Rough figures, taken from calculations and perturbed at random.

Here the barrier to long-range migration in three dimensions for diffusion of yttrium-site aluminum via yttrium vacancies in bixbyite yttrium oxide (3- charge state) is given by approximate r²SCAN as about 1.9 eV.
Entry for a BiClTe/phosphorene van der Waals heterostructure (remark: this method failed a lab check: barrier for holes): approximate r²SCAN+rVV10 with HSE06 band edges VBM of the bottom layer relative to the top layer = 0.68 eV.
The approximate HSE value of the barrier to long-range migration in three dimensions for bromine diffusing interstitially in wurtzite beryllium oxide (1- charge state) is about 2.3 eV.
Estimated ΔE relative to the closest pair (lowest found, q = -3, d = 4.23 Å) for Al on Zr's site next to C on O's site in HfZrO4 (Pc, an ordered alloy) (approximate r²SCAN): -0.4 eV.
Within the approximate HSE approximation, the E_mig along [0 0 1] for silver diffusing interstitially in β-silicon nitride (1+ charge state) takes the value 0.08 eV.
If you need the (3+/5+) thermodynamic transition level above the valence band edge for the complex formed by a nitrogen-on-oxygen substitution and lithium in an interstitial position in m-hafnium oxide (remark: N_O–Li_i(+5) may not be converged), approximate r²SCAN gives 0.07 eV.
Method: approximate HSE; property: shift of the VBO and CBO (Al0.5Ga0.5As − GaAs); structure: phosphorus occupying the arsenic site at the boundary between the Al0.5Ga0.5As layer and the underlying GaAs(001) (sheet concentration of 1.56×10¹⁴ atoms/cm²); value: about 0.0 eV.
System: the complex formed by a boron-on-silicon substitution and a carbon antisite on the silicon site in beta-silicon carbide; functional: approximate r²SCAN; (0/+) thermodynamic transition level above the valence band edge: about 0.2 eV.
What does approximate r²SCAN give for the energy change on moving the impurity from the main interface site to the Si site in the first atomic layer of Si0.75Ge0.25 of Al_Ge or Al_Si at the interface between Si and the Si0.75Ge0.25(001) substrate (sheet concentration of 1.66×10¹⁴ atoms/cm²) (remark: the alloy is an ordered stand-in)? 0.0 eV.
Question: For the Mg0.1875Cd0.8125Te/CdTe interface grown on CdTe(001), what is the CBM of the second layer relative to the first layer in approximate HSE06+SOC? Answer: about -0.01 eV.
With approximate r²SCAN, the metastable (2−/−) thermodynamic transition level above the valence band edge for Ca on Hf's site next to In on Hf's site in monoclinic HfO2 (P21/c) (remark: the host may rearrange around Ca_Hf–In_Hf(-1)) is about 0.68 eV.
In the case of diffusion of titanium-site gold via titanium vacancies in hcp titanium, the upper bound to the energy barrier for migration in three dimensions from approximate r²SCAN is about 1.24 eV.
